Estimates for ideal, clean interfaces

ML-predicted r2SCAN+rVV10 predicts that a Fm-3m Rh(111)/P63/mmc Na3P(0001) junction (remark: this method failed a lab check: work of separation) has an ideal work of separation of 1.2 J/m2.

ML-predicted r2SCAN+rVV10 predicts that Pm-3m PrB6(111) on Pm-3m ScAl3(110) has an ideal work of separation of 1.9 J/m2.

ML-predicted r2SCAN+rVV10 predicts that a Cmcm TaB(010)/F-43m AlSb(110) junction (remark: this method failed a lab check: work of separation) has an ideal work of separation of 3.2 J/m2.

ML-predicted r2SCAN+rVV10 predicts that Immm K2PtS2(001) on P3121 Te(10-10) has an ideal work of separation of 0.3 J/m2.

ML-predicted r2SCAN+rVV10 predicts that a Cmcm YGe3(010)/Fd-3m ZrW2(100) junction has an ideal work of separation of 4.6 J/m2.

ML-predicted r2SCAN+rVV10 predicts that a P63/mmc PtSn(10-11)/I41/amd ScVO4(100) junction (remark: this method failed a lab check: work of separation) has an ideal work of separation of 0.7 J/m2.

ML-predicted r2SCAN+rVV10 gives an I-4 Cu2ZnSnSe4(001)/I-4 ZnAl2Se4(100) junction an ideal work of separation of 0.6 J/m2.

ML-predicted r2SCAN+rVV10 predicts that a P-3m1 Ta2C(10-10)/I4/mmm NbPd3(001) junction has an ideal work of separation of 5.7 J/m2.

ML-predicted r2SCAN+rVV10 predicts that a P63/mmc Sr(10-10)/P4/mbm YB4(001) junction has an ideal work of separation of 3.5 J/m2.

ML-predicted r2SCAN+rVV10 predicts that Pnma Sr2Sn(001) on I41/a BaWO4(001) has an ideal work of separation of 0.7 J/m2.

ML-predicted r2SCAN+rVV10 gives a Pm-3m RuAl(100)/Fm-3m ScN(100) junction (remark: this method failed a lab check: work of separation) an ideal work of separation of 2.8 J/m2.

ML-predicted r2SCAN+rVV10 gives a P-6m2 ZrTe(10-11)/R-3c Al2O3(01-12) junction (remark: this method failed a lab check: work of separation) an ideal work of separation of 1.2 J/m2.

ML-predicted r2SCAN+rVV10 gives a Fm-3m InTe(100)/I23 Bi12SiO20(100) junction (remark: this method failed a lab check: work of separation) an ideal work of separation of 0.7 J/m2.

ML-predicted r2SCAN+rVV10 predicts that a Pa-3 PdSb2(110)/P3m1 CuScS2(11-20) junction (remark: this method failed a lab check: work of separation) has an ideal work of separation of 1 J/m2.

ML-predicted r2SCAN+rVV10 gives a P63/mmc Zr(0001)/P21/m HfSe3(001) junction (remark: this method failed a lab check: work of separation) an ideal work of separation of 2.4 J/m2.

ML-predicted r2SCAN+rVV10 gives a Pm-3m FeRh(100)/R-3m SmSI(0001) junction (remark: this method failed a lab check: work of separation) an ideal work of separation of 0.7 J/m2.

ML-predicted r2SCAN+rVV10 gives Cm AlGa3N4(010) [wurtzite (11-20)] on Pbca HfO2(010) an ideal work of separation of 4.1 J/m2.

ML-predicted r2SCAN+rVV10 predicts that a Pmmn RuB2(001)/P21/m MoTe2(001) junction has an ideal work of separation of 1.6 J/m2.

ML-predicted r2SCAN+rVV10 gives a film of Au(001) on Li2CO3(001) (remark: this method failed a lab check: a work of adhesion's change between two substrates) an ideal work of separation of 0.5 J/m2.

ML-predicted r2SCAN+rVV10 predicts that I4/mcm Hf2Ge(101) on Fm-3m VH2(111) has an ideal work of separation of 2.4 J/m2.

ML-predicted r2SCAN+rVV10 predicts that Im-3m Mo(111) on R-3m RbLuS2(10-14) (remark: this method failed a lab check: work of separation) has an ideal work of separation of 1.4 J/m2.

ML-predicted r2SCAN+rVV10 gives a P63mc AlN(10-10)/C2/c Al2Ge2O7(100) junction an ideal work of separation of 2 J/m2.

ML-predicted r2SCAN+rVV10 gives a P-3m1 MgAl2C2(10-11)/I-42d MgGeAs2(110) junction an ideal work of separation of 1 J/m2.

ML-predicted r2SCAN+rVV10 predicts that a Pm-3m ScAl3(100)/F-43m TiNiSn(110) junction (remark: this method failed a lab check: work of separation) has an ideal work of separation of 2.9 J/m2.